## amorphous Zn61W21Al18 oxide
ML-r²SCAN+rVV10 results
remark: a learned potential made the glass
mean coordination of the cations: 4.49

## Cd$_{2}$Te$_{3}$Zn (No. 9), (101) facet, from the bulk band edges
ML-HSE results
electron affinity (EA): 3.96 eV

## BrO$_{4}$PW (No. 63)
ML-HSE results
electronic polarizability α$_{e}$: 13.6 Å³ per formula unit

## Ac$_{2}$Ca$_{3}$N$_{6}$U (No. 12)
ML-r²SCAN shifted to the HSE06 gap results
Δn at 589 nm: 0.183

## Ir$_{6}$Ta$_{5}$V (No. 71)
ML-r²SCAN results
remark: probably metallic, and in good metals electrons carry most of the heat
minimum lattice contribution to the thermal conductivity: 0.90 W m-1 K-1

## BaNbO2(SeO4)F (P21/c)
ML-r²SCAN results
energy offset between the first and second valence bands: 0.000 eV

## TlAlAs2 (P-4m2)
ML-r²SCAN+rVV10 shifted to the HSE06 gap results
ideal PCE at 0.5 μm absorber thickness (direct transitions only): 27.0 %

## CoF$_{6}$Mo (No. 148)
ML-r²SCAN+U and HSE06 results
refractive index (RI): 1.600